# A fitted model's guesses (not first-principles results)

formula; symmetry; functional; result
Al₂Pd₉Cr; P4/mmm, tetragonal; ML-r2SCAN meta-GGA; maximum Drude plasma frequency 3.36 eV
Bi₆Ca₅Sr₁₅Sb₆; Cmmm, orthorhombic; ML-r²SCAN+rVV10; bare intraband plasma frequency ħω_p 1.00 eV